Estimated by a model fitted to DFT

Calculations on the tetragonal Hf$_3$Ge$_2$(110)/tetragonal CoPt(101) interface with ML-r2SCAN+rVV10 yield an interfacial work of separation of 4.01 J m⁻².